CaAuZn in P-62m, No. 189
functional: ML-r2SCAN
electronic density of states at the Fermi level N(EF): 0.507 per eV per atom

BaZnPtTe3 in Pmn21
functional: ML-r2SCAN
hole-polaron binding energy Eb: 17.4 meV

RbGa4Cu3Br12Cl4 in P-1, No. 2
functional: ML-r²SCAN with spin–orbit coupling
k-linear spin-splitting coefficient of the valence band: 0.0000 eV Å

Cu8Si3CS12 in Pnma
functional: ML-r²SCAN+U and HSE06
max. polar LO freq.: 750 cm^-1